| compound | functional | remark | separation work [J/m²] |
|---|---|---|---|
| HfI2 homobilayer | ML-r2SCAN+rVV10 | this method failed a lab check | 0.257 |
| InSiTe3 homobilayer | ML-r2SCAN+rVV10 | this method failed a lab check | 0.260 |
| Pt5As2S4 homobilayer | ML-r2SCAN+rVV10 | this method failed a lab check | 0.509 |
| Hg3AsSe4Br homobilayer | ML-r2SCAN+rVV10 | this method failed a lab check | 0.335 |